Task: estimate the ML-r²SCAN result for VGa2Ti (#123).
Answer: resistivity times mean free path along best axis 13.7 ×10⁻¹⁶ Ω m²